Estimates for ideal, clean interfaces

Compound & Functional & Remark & Ideal work of separation [J/m2] \\
\hline
hexagonal Nb3S4(11-20) on L21 Co2MnAl(110) & ML-r2SCAN+rVV10 & - & 1.69 \\
Pnma Co2Si(001) on Cmcm ZrGe2(021) & ML-r2SCAN+rVV10 & - & 3.02 \\
I4/mmm In(110) on Fm-3m VH2(110) & ML-r2SCAN+rVV10 & - & 1.47 \\
hexagonal Hf5Si3(10-10) on cubic ZrIr3(100) & ML-r2SCAN+rVV10 & - & 5.58 \\
rock-salt GdSb(100) on tetragonal TiGa3(001) & ML-r2SCAN+rVV10 & - & 1.78 \\
rhombohedral Ni3S2(21-31) on bcc V(100) & ML-r2SCAN+rVV10 & - & 4.12 \\
monoclinic TaON(100) on orthorhombic CaSO4(010) & ML-r2SCAN+rVV10 & - & 1.04 \\
trigonal SiTe2(01-11) on tetragonal ZnF2(100) & ML-r2SCAN+rVV10 & this method failed a lab check: work of separation & 0.28 \\